{"compound": "a-Si₂₀.₇Ba₁₈.₅La₅.₉O₂₇.₅N₂₇.₅", "method": "ML-r2SCAN+rVV10", "remark": "a learned potential made the glass", "modulus of elasticity [GPa]": 68}
{"compound": "amorphous germanium-tellurium-selenium (20 at.% Ge, 15 at.% Te and 65 at.% Se)", "method": "ML-r2SCAN+D3", "remark": "a learned potential made the glass", "formation energy [eV per atom]": -0.08}
{"compound": "Cs2NaC6N9", "space_group": "P63/m", "system": "(0001) surface", "method": "ML-r2SCAN meta-GGA", "specific surface energy [J m-2]": 0.13}
{"compound": "InₓGa₁₋ₓAs (x = 0.875)/InAs₁₋ₓPₓ (x = 0.625) heterojunction, (001) orientation, at the in-plane lattice constant of InP", "method": "ML-HSE06 + spin-orbit coupling", "remark": "this method failed a lab check", "valence band offset (In₀.₈₇₅Ga₀.₁₂₅As relative to InAs₀.₃₇₅P₀.₆₂₅) [eV]": 0.31}
{"compound": "AcFe₃Pt₁₈", "space_group": "Cm", "method": "ML-r2SCAN meta-GGA", "plasma energy ħω_p [eV]": 2.95}
{"compound": "Ni₂InTaO₆", "space_group": "R3", "method": "ML-HSE06 hybrid DFT", "predicted bandgap energy [eV]": 4.51}
{"compound": "Pt2Zn", "space_group": "Pnma", "system": "(102) surface", "method": "ML-r2SCAN meta-GGA", "specific surface energy [J m-2]": 1.62}
{"compound": "ordered ZnTe₀.₇₅Se₀.₂₅", "space_group": "P-43m", "system": "Li replacing Zn, Δμ at the growth limit of lowest defect ΔH_f", "method": "ML-r2SCAN+rVV10 with HSE06 band edges", "remark": "further charges may be stable", "formation energy with the Fermi level at midgap [eV]": -0.07}
{"compound": "a-Hf₃₅.₄Sc₂.₃O₃₈.₇N₂₃.₇", "method": "ML-r2SCAN+rVV10", "remark": "a learned potential made the glass", "formation energy [eV per atom]": -2.94}
{"compound": "Mg₃SnGe₂", "space_group": "Pnma", "system": "(101) facet", "method": "ML-r2SCAN meta-GGA", "WF [eV]": 3.67}
{"compound": "La₃AuC", "space_group": "C2/m", "system": "(10-1) facet", "method": "ML-r2SCAN meta-GGA", "specific surface energy [J m-2]": 0.68}
{"compound": "Ag(111) on Sr-ended SrSnO3(010) (orthorhombic perovskite structure)", "method": "ML-r2SCAN+rVV10 with HSE06 band edges", "n-type barrier height [eV]": 1.04}
{"compound": "Au-doped Pd at 550 K", "method": "ML-r2SCAN meta-GGA", "free energy of solute segregation to grain boundaries [eV]": -0.16}
{"compound": "Ca₃La(CN₂)₂F₅", "space_group": "Cm", "method": "ML-HSE06 hybrid DFT", "optical dielectric constant": 2.94}
{"compound": "amorphous germanium-selenium-sulfur (44 at.% Ge, 12 at.% Se and 44 at.% S)", "method": "ML-r2SCAN with HSE06's shift", "remark": "a learned potential made the glass; this method failed a lab check", "predicted Tauc gap [eV]": 1.36}
{"compound": "amorphous La74Sr26 oxide", "method": "ML-r2SCAN with HSE06's shift", "remark": "a learned potential made the glass; this method failed a lab check", "predicted Tauc gap [eV]": 4.60}
{"compound": "HgTe/ZnTe heterojunction, (001) orientation, at the in-plane lattice constant of ZnTe", "method": "ML-HSE06 + spin-orbit coupling", "remark": "this method failed a lab check", "valence band offset (HgTe relative to ZnTe) [eV]": 0.62}
{"compound": "BaPrSi4N7", "space_group": "P63mc", "method": "ML-r2SCAN meta-GGA", "remark": "without LO-TO splitting", "ω_max(Γ) [cm^-1]": 1060}
{"compound": "GaAs₁₋ₓPₓ (x = 0.5625)/In₀.₁₈₇₅Al₀.₀₆₂₅Ga₀.₇₅As heterojunction, (110) orientation, at the in-plane lattice constant of Ge", "method": "ML-HSE06 + spin-orbit coupling", "remark": "this method failed a lab check", "conduction band offset (In₀.₁₈₇₅Al₀.₀₆₂₅Ga₀.₇₅As relative to GaAs₀.₄₃₇₅P₀.₅₆₂₅) [eV]": -0.28}
{"compound": "Sc₂MnY₂Au", "space_group": "P-3m1", "system": "(01-11) facet", "method": "ML-r2SCAN meta-GGA", "specific surface energy [J m-2]": 1.13}
{"compound": "SbW₄Ta", "space_group": "P-3m1", "method": "ML-r2SCAN meta-GGA", "shear modulus [GPa]": 61}
{"compound": "cubic TlBr(100)/monoclinic CuNbO₃(110) heterostructure", "method": "ML-r2SCAN+rVV10 with HSE06 band edges", "valence band offset (TlBr relative to CuNbO₃) [eV]": 0.70}
{"compound": "ZnAl₆SiP₈", "space_group": "Imm2", "system": "Zn self-interstitial", "method": "ML-r2SCAN with HSE06 band edges", "remark": "further charges may be stable", "charge-state transition level (+/0) referenced to the VBM [eV]": 1.77}
{"compound": "a-SiB₆.₁₄₃ (density 2.494 g/cm³)", "method": "ML-r2SCAN+rVV10", "remark": "a learned potential made the glass", "formation energy [eV per atom]": 0.26}
{"compound": "Pd₂Ge/ZnS(110) metal-semiconductor junction", "method": "ML-r2SCAN meta-GGA", "interfacial energy [J m-2]": 1.34}
{"compound": "BaMnSi", "space_group": "P4/nmm", "method": "ML-r2SCAN meta-GGA", "remark": "without LO-TO splitting", "ω_max(Γ) [cm^-1]": 269}
{"compound": "VFeB", "space_group": "P-62m", "system": "(11-21) facet", "method": "ML-r2SCAN meta-GGA", "S adsorption energy (r2SCAN) [eV]": -3.14}
{"compound": "Cu(001)/Al-terminated AlB₂(0001) interface", "method": "ML-r2SCAN+rVV10", "remark": "this method failed a lab check", "reversible work per unit area to separate the interface into two free surfaces [J m-2]": 3.20}
{"compound": "AlAu₈", "space_group": "I4/mmm", "system": "(110) facet", "method": "ML-RPBE", "RPBE E_ad(CO) [eV]": -0.19}
{"compound": "Li₂Cu₇V₃Te₁₂", "space_group": "Cmm2", "system": "temperature: 300", "method": "ML-r2SCAN+rVV10", "average lattice thermal conductivity κ_L at 300 K without isotope scattering (Boltzmann transport equation, r2SCAN) [W/m-K]": 2.59}
{"compound": "FeSn/SiGe(100) metal-semiconductor junction", "method": "ML-r2SCAN meta-GGA", "interfacial energy [J m-2]": 1.47}
{"compound": "body-centered cubic Na(110) on top of tetragonal CoPt(101), fit 3", "method": "ML-r2SCAN+rVV10", "remark": "this method failed a lab check", "work per unit area to separate the interface into two free surfaces [J m-2]": 1.64}